These calculated values have been blurred a little, so none is exact

* polar orthorhombic HfO2, empty O lattice site as a nearest neighbour of Al at a site normally held by Hf: approximate HSE06 location of ε(-1/-3) above the valence band edge 5.75 eV